Surrogate-model predictions

Q: What does ML-r²SCAN+rVV10 give for P63/mmc Co(0001) on R-3m Ba3P2O8(0001) (remark: this method failed a lab check: work of separation)?
A: The work of interfacial separation is 0.4 J m-2.

Q: What does ML-r²SCAN+rVV10 give for cubic Rb2PbCl6 (111) with a trigonal MgI2 (0001) overlayer?
A: The work of interfacial separation is 0.2 J m-2.

Task: estimate the ML-r²SCAN+rVV10 result for rhombohedral Bi2Te2S (0001) with a rhombohedral Sb2Te2Se (0001) overlayer.
Answer: work of interfacial separation 0.3 J m-2

Q: What does ML-r²SCAN+rVV10 give for trigonal CaI2 (0001) with a cubic ZnSe (110) overlayer?
A: The work of interfacial separation is 0.2 J m-2.

Task: estimate the ML-r²SCAN+rVV10 result for tetragonal In2S3 (001) with a tetragonal CsAuCl3 (001) overlayer.
Answer: work of interfacial separation 0.2 J m-2

Q: What does ML-r²SCAN+rVV10 give for tetragonal BaTiO3 (100) with a tetragonal NbPd3 (001) overlayer (remark: this method failed a lab check: work of separation)?
A: The work of interfacial separation is 2.9 J m-2.

Q: What does ML-r²SCAN+rVV10 give for cubic Mo (110) with a rhombohedral Pd20Te7 (11-20) overlayer?
A: The work of interfacial separation is 3.9 J m-2.

Q: What does ML-r²SCAN+rVV10 give for tetragonal CoGa3 (111) with a cubic InTe (111) overlayer?
A: The work of interfacial separation is 1.3 J m-2.

Q: What does ML-r²SCAN+rVV10 give for Fm-3m ScSe(100) on I-42m Cu2WS4(001) (remark: this method failed a lab check: work of separation)?
A: The work of interfacial separation is 1 J m-2.

Task: estimate the ML-r²SCAN+rVV10 result for orthorhombic NiGe (001) with a hexagonal Nb2GaC (0001) overlayer.
Answer: work of interfacial separation 3.7 J m-2

Task: estimate the ML-r²SCAN+rVV10 result for tetragonal Bi2MgO6 (110) with a cubic Ag (110) overlayer (remark: this method failed a lab check: work of separation).
Answer: work of interfacial separation 2.1 J m-2

Task: estimate the ML-r²SCAN+rVV10 result for tetragonal CuAl2 (110) with a cubic ScPt (110) overlayer.
Answer: work of interfacial separation 2.7 J m-2

Task: estimate the ML-r²SCAN+rVV10 result for Fe (110) bonded to MoN (0001) (δ-MoN structure) (remark: this method has passed no lab check, and failed one on pairs that react).
Answer: work of separation (WoS) 4 J m-2

Task: estimate the ML-r²SCAN+rVV10 result for cubic TiW (111) [bcc (111)] with an orthorhombic Pt3Ge2 (100) overlayer.
Answer: work of interfacial separation 5.4 J m-2

Q: What does ML-r²SCAN+rVV10 give for cubic ZrN (100) with a cubic ZrRu (100) overlayer?
A: The work of interfacial separation is 5.1 J m-2.

Task: estimate the ML-r²SCAN+rVV10 result for orthorhombic CdP2 (100) with a HfO2 (010) (Pbca) overlayer.
Answer: work of interfacial separation 1.1 J m-2

Task: estimate the ML-r²SCAN+rVV10 result for cubic Au (111) with an orthorhombic Nb2C (100) overlayer.
Answer: work of interfacial separation 3.3 J m-2

Q: What does ML-r²SCAN+rVV10 give for cubic CdTe (110) with a cubic AgBr (110) overlayer?
A: The work of interfacial separation is 0.5 J m-2.

Q: What does ML-r²SCAN+rVV10 give for rhombohedral BiI3 (01-12) with an orthorhombic Au2O3 (110) overlayer?
A: The work of interfacial separation is 1.2 J m-2.

Task: estimate the ML-r²SCAN+rVV10 result for F-43m GaSb(100) on P42/mnm MnO2(100).
Answer: work of interfacial separation 1.3 J m-2

Q: What does ML-r²SCAN+rVV10 give for Cd (0001) bonded to Ta3N5 (011) (pseudobrookite structure) (remark: this method failed its lab check)?
A: The work of separation (WoS) is 0.8 J m-2.

Task: estimate the ML-r²SCAN+rVV10 result for tetragonal AlGaAs2 (100) [zincblende (110)] with a tetragonal MnPt (110) overlayer (remark: this method failed a lab check: work of separation).
Answer: work of interfacial separation 2.2 J m-2

Task: estimate the ML-r²SCAN+rVV10 result for tetragonal TaBO4 (110) with a cubic NdSe (100) overlayer (remark: this method failed a lab check: work of separation).
Answer: work of interfacial separation 1.2 J m-2

Q: What does ML-r²SCAN+rVV10 give for P-62m Yb3Si5(10-11) on Cmc21 K2S3(100) (remark: this method failed a lab check: work of separation)?
A: The work of interfacial separation is 1.5 J m-2.